Machine-learning estimates, not calculations

P-6m2 LiPd(10-10) on P3121 GeO2(10-11) / ML-estimated r²SCAN+rVV10 (remark: this method failed a lab check: work of separation) / separation work: 2.54 J/m2
zircon-type CaCrO₄(100)/monoclinic V₂O₅(001) interface / ML-estimated r²SCAN+rVV10 / separation work: 0.43 J/m2
cubic YNiBi(100)/half-Heusler DyNiSb(100) interface / ML-estimated r²SCAN+rVV10 / separation work: 2.61 J/m2
orthorhombic HfSi(001)/scheelite-type CaWO₄(112) interface / ML-estimated r²SCAN+rVV10 (remark: this method failed a lab check: work of separation) / separation work: 1.27 J/m2
tetragonal TaO₂(100)/L12 Ni₃Si(110) interface / ML-estimated r²SCAN+rVV10 / separation work: 2.01 J/m2
tetragonal Ti₂N(110)/tetragonal MoSi₂(101) interface / ML-estimated r²SCAN+rVV10 / separation work: 4.56 J/m2
I4/mmm BaO2(110) on P63mc CdSe(10-10) / ML-estimated r²SCAN+rVV10 / separation work: 0.47 J/m2
monoclinic NdSe₂(100)/cubic BaZrO₃(100) interface / ML-estimated r²SCAN+rVV10 / separation work: 0.98 J/m2
I4/mcm Mo2B(211) on P42/mmc PtS(101) / ML-estimated r²SCAN+rVV10 (remark: this method failed a lab check: work of separation) / separation work: 2.86 J/m2
bixbyite Dy₂O₃(110)/inverse perovskite K₃AuO(110) interface / ML-estimated r²SCAN+rVV10 / separation work: 0.92 J/m2
I4/mmm MoSi2(101) on R3m KNO3(11-20) / ML-estimated r²SCAN+rVV10 (remark: this method failed a lab check: work of separation) / separation work: 1.11 J/m2
cubic HgF₂(111)/tetragonal Ag₂BaGeS₄(100) interface / ML-estimated r²SCAN+rVV10 / separation work: 1.26 J/m2